Neural-network predictions for materials that may not exist (not calculations):

Within ML-DFT-r2SCAN, Al3Zn5Ni10Au2 [I4/mmm] is found to have a plasma frequency of 4.87 eV.
Within ML-DFT-r2SCAN, ScB3C3 [R-3c] is found to have a plasma frequency of 1.98 eV.